# Surrogate-model predictions for possibly hypothetical materials (not calculations)

Cu(PF$_6$)$_2$ (space group P$\bar{1}$) was studied in ML-HSE, where its estimated electronic band gap equals 5.0 eV.